# Approximate values from a learned model for materials that may not exist

* La2S3 (C2/m), S monovacancy: ML-r2SCAN with HSE06 band edges (remark: further charges may be stable) (1+/0) level relative to the valence band maximum 2.6 eV